Predictions of a model fitted to DFT for real and hypothetical materials (not calculations):

| compound | symmetry | system | method | remark | result |
|---|---|---|---|---|---|
| Cu host with Sc solute at T = 900 K | - | - | ML-r2SCAN meta-GGA | - | free energy of segregation to grain boundaries -0.78 eV |
| Si (001) covered by Nb3Ga2, with interfacial Pd | - | - | ML-r²SCAN with HSE06 band edges | this method failed a lab check | electron barrier 0.46 eV |
| Mg2B2O5 | P-1 | C on O's site | ML-HSE06 hybrid DFT | further charges may be stable | transition level above valence band (0/-1) 3.01 eV |
| monolayer PtTe2/ZrSiTe interface | - | - | ML-r²SCAN+rVV10 with HSE06 band edges | this method failed a lab check | electron barrier 0.95 eV |
| Ti2GaGe | P21/m | - | ML-r2SCAN meta-GGA | - | energy of formation -0.60 eV/atom |
| AgZnGaS3 | P31m, #157 | - | ML-r2SCAN meta-GGA | - | energy of formation -0.66 eV/atom |
| ZnGa2SiO6 | P2/m | Si vacancy | ML-r²SCAN with HSE06 band edges | further charges may be stable | transition level above valence band (0/-1) 2.00 eV |
| GaIr4Al3(211) surface | I4/mmm, #139 | - | ML-r2SCAN meta-GGA | - | surface energy 2.20 J/m2 |
| Rh(001) on ZnO(10−10) (wurtzite structure) | - | - | ML-r²SCAN+rVV10 | this method failed a lab check | work of separation 2.12 J/m² |
| indium(III) bromide (InBr3) | C2/m, #12 | - | ML-r²SCAN and r²SCAN+rVV10 | - | static permittivity 6.53 |
| interface of In0.4375Al0.5625As0.5P0.5 with Zn0.8125Mg0.1875S0.25Se0.75, strained to InP (001) | - | - | ML-HSE06 + spin-orbit coupling | this method failed a lab check | hole barrier from the first layer into the second 0.58 eV |
| melt-quenched amorphous SiScAlTiOxNy (Si:Sc:Al:Ti = 55:24:12:9, O:N = 69:31) | - | - | ML-r2SCAN meta-GGA | a learned potential made the glass | predicted gap with tail states 2.40 eV |
| melt-quenched amorphous Si0.64Y0.27Sr0.09O1.775 | - | - | ML-r2SCAN meta-GGA | a learned potential made the glass | formation energy -3.21 eV/atom |
| monolayer Sb2Te3/Ag (111) interface | - | - | ML-r²SCAN+rVV10 with HSE06 band edges | this method failed a lab check | electron barrier -0.32 eV |
| YCuBiGaTe4 | I-4 | neutral Y vacancy, Y-rich | ML-r²SCAN+rVV10 | - | defect formation energy 4.34 eV |
| AgInGeS4 | Imma, #74 | at T = 300 K | ML-r2SCAN meta-GGA | - | isotopically pure lattice thermal conductivity 1.90 W/(m K) |
| rubidium lithium molybdate (RbLiMoO4) | Cc, #9 | fluorine at the oxygen position (F(O)), at the defect's most favorable μ limit | ML-r²SCAN with HSE06 band edges | further charges may be stable | formation energy with Fermi level in mid gap 0.97 eV |
| interface of β-Al1.25In0.25Ga0.5O3 with β-Al0.5Ga1.5O3, strained to β-In0.5Ga1.5O3 (001) | - | - | an ML model of a dielectric-dependent hybrid + spin-orbit coupling | this method failed a lab check | hole barrier from the first layer into the second -0.25 eV |
| ScAl3N4 | Pm | - | ML-r²SCAN+rVV10 | - | shear modulus 92 GPa |
| amorphous Se73Ta27 oxynitride with 9% N | - | - | ML-r2SCAN meta-GGA | a learned potential made the glass | formation energy -1.83 eV/atom |
| melt-quenched amorphous SiHfOxNy (Si:Hf = 73:27, O:N = 46:54) | - | - | ML-r²SCAN+rVV10 | a learned potential made the glass | density 4.80 g/cm³ |
| Al8SbP7 | F-43m, #216 | - | ML-r2SCAN meta-GGA | - | mean linear thermal expansion at 300 K 4.0 ppm/K |
| crystalline AlSc/a-HfSiO4 interface | - | - | ML-r2SCAN meta-GGA | a learned potential made the glass | unrelaxed work of separation 2.72 J/m² |
| Ca2Zn2P3 | C2/m | at 300 K | ML-r2SCAN meta-GGA | - | isotopically pure lattice thermal conductivity 3.3 W/(m K) |